compound & space group & functional & electron density-of-states effective mass [m₀] \\
\hline
trigonal YSrKF$_6$ & P$\bar{3}$1c & ML-r²SCAN+rVV10 & 0.59 \\